compound; symmetry; case; functional; result
RuNiS4; P2_1/c; 300 K; ML-r2SCAN meta-GGA; isotopically pure κ_ph 16 W/(m·K)
double perovskite WNiCa2O6; -; 300 K; ML-r2SCAN+U; isotopically pure κ_ph 5 W/(m·K)
Sn2SSe; P2_1/c; temperature: 300; ML-r2SCAN+rVV10; r2SCAN-BTE orientationally averaged lattice thermal conductivity at 300 K in the isotopically pure limit 1.6 W/(m·K)
BaPdSe2O6; C2/c; 300 K; ML-r2SCAN+U; isotopically pure κ_ph 1.5 W/(m·K)
NbMoSrO6; P-31c; 300 K; ML-r2SCAN+U; isotopically pure κ_ph 2.5 W/(m·K)
Ag2PoSb2Mo2O15; R3m; -; ML-r2SCAN meta-GGA; r2SCAN-BTE orientationally averaged lattice thermal conductivity at 300 K in the isotopically pure limit 1.2 W/(m·K)
Ac3Y2LuNbGeO13; P63cm; temperature: 300; ML-r2SCAN meta-GGA; r2SCAN-BTE orientationally averaged lattice thermal conductivity at 300 K in the isotopically pure limit 3.2 W/(m·K)
Li2Be2SiP2S9; P-1; temperature: 300; ML-r2SCAN meta-GGA; r2SCAN-BTE orientationally averaged lattice thermal conductivity at 300 K in the isotopically pure limit 4 W/(m·K)
IrK3O5; P1; 300 K; ML-r2SCAN meta-GGA; isotopically pure κ_ph 0.9 W/(m·K)
Pb4NaRb3; Cmcm; 300 K; ML-r2SCAN meta-GGA; isotopically pure κ_ph 0.32 W/(m·K)
Ba2S3; I4_1md; 300 K; ML-r2SCAN+rVV10; isotopically pure κ_ph 0.8 W/(m·K)
NdCuO2; Pnma; -; ML-r2SCAN meta-GGA; r2SCAN-BTE orientationally averaged lattice thermal conductivity at 300 K in the isotopically pure limit 4 W/(m·K)
Al2RbGeAs; P6_3mc; temperature: 300; ML-r2SCAN+rVV10; r2SCAN-BTE orientationally averaged lattice thermal conductivity at 300 K in the isotopically pure limit 6 W/(m·K)
Y2Sc4CdHg2Se12; P-1; -; ML-r2SCAN meta-GGA; r2SCAN-BTE orientationally averaged lattice thermal conductivity at 300 K in the isotopically pure limit 0.9 W/(m·K)
TiCeBa2N4; P-4; 300 K; ML-r2SCAN meta-GGA; isotopically pure κ_ph 3.0 W/(m·K)
PuCe2K3Se6; C2/m; -; ML-r2SCAN+rVV10; r2SCAN-BTE orientationally averaged lattice thermal conductivity at 300 K in the isotopically pure limit 2.7 W/(m·K)